1. Nb3AuIr4 in Pmmm: ML-r²SCAN imaginary part of the interband dielectric function at 1 eV 38
2. Ba5Cu9Bi3Pt2 in F-43m: ML-r²SCAN imaginary part of the interband dielectric function at 1 eV 15
3. La₅P₄Te in Immm: ML-r2SCAN+rVV10 imaginary part of the interband dielectric function at 1 eV 0.31
4. OCuGa₃ in Cmcm: ML-r²SCAN imaginary part of the interband dielectric function at 1 eV 35
5. Hf₆CrTe₂ in P-62m: ML-r²SCAN imaginary part of the interband dielectric function at 1 eV 37
6. ScZr₁₂Zn₃ in P4/mmm: ML-r²SCAN imaginary part of the interband dielectric function at 1 eV 54
7. Ni₈As₂P in C2/m: ML-r²SCAN imaginary part of the interband dielectric function at 1 eV 36
8. SrCoRu2Si2 in P4mm: ML-r²SCAN imaginary part of the interband dielectric function at 1 eV 24